Surrogate-model predictions

1. Bi3Se4(0001) [R-3m]/Ti3O(0001) [P-31c] junction: surrogate r2SCAN+rVV10 separation work 3.26 J/m2
2. SrPd2(111) [Fd-3m]/NaCl(100) [Fm-3m] junction: surrogate r2SCAN+rVV10 (remark: this method failed a lab check: work of separation) separation work 0.46 J/m2
3. Hf(0001)/YVO4(110) (zircon type): surrogate r2SCAN+rVV10 (remark: this method failed a lab check: a work of adhesion's change between two substrates) ideal work of separation (W_sep) 2.6 J/m2
4. R-3m Ti5Al2C3(0001) on I41md NbP(103): surrogate r2SCAN+rVV10 separation work 4.26 J/m2
5. Nb3Au(100) [Pm-3n]/TcP3(100) [Pnma] junction: surrogate r2SCAN+rVV10 (remark: this method failed a lab check: work of separation) separation work 3.65 J/m2
6. MgCN2(01-12) [R-3m]/ThSiO4(110) [I4_1/amd] junction: surrogate r2SCAN+rVV10 separation work 1.15 J/m2
7. LaPb3(100) [Pm-3m]/K2Te(111) [Fm-3m] junction: surrogate r2SCAN+rVV10 (remark: this method failed a lab check: work of separation) separation work 0.39 J/m2
8. P63/mmc Ru(0001) on P63/mmc Cd(0001): surrogate r2SCAN+rVV10 separation work 2.56 J/m2
9. AuZn(110) [Pm-3m]/MgSc2S4(110) [Fd-3m] junction: surrogate r2SCAN+rVV10 (remark: this method failed a lab check: work of separation) separation work 0.9 J/m2
10. Pd7Se4(100) [P2_12_12]/CsPbF3(100) [Pm-3m] junction: surrogate r2SCAN+rVV10 (remark: this method failed a lab check: work of separation) separation work 0.67 J/m2
11. Ta2N(11-2-1) [P-31m]/Tc(10-10) [P6_3/mmc] junction: surrogate r2SCAN+rVV10 separation work 5.04 J/m2
12. C2/c Cu6Sn5(001) on Fm-3m Pd(110): surrogate r2SCAN+rVV10 separation work 3.55 J/m2